Predictions of a model fitted to DFT for possibly hypothetical materials (not first-principles results):

When copper (111) (Fm-3m) covered by Zr3AlN (001) (Cmcm), lattice match 3 is calculated with ML-r2SCAN+rVV10 (remark: this method failed a lab check), the ideal work of separation is 3.13 J/m2.
We ran ML-r2SCAN+rVV10 with HSE06 band edges on the bismuth oxysulfide (021) (Pnnm)/AlInAs2 (100) (P-4m2) [zincblende (110)] heterojunction and found that its band offset VBM(film) − VBM(substrate) is -1.16 eV.
When O_P in cubic gallium indium phosphide (Ga3InP4) (space group P-43m, No. 215) is calculated with ML-r2SCAN with HSE06 band edges (remark: further charges may be stable), the acceptor level (1-/0) above E_v is 1.42 eV.
We ran ML-r2SCAN with HSE06's shift on a-Zn19.7B17Zr4Na4O55.3 (remark: a learned potential made the glass; this method failed a lab check) and found that its predicted Tauc gap is 4.45 eV.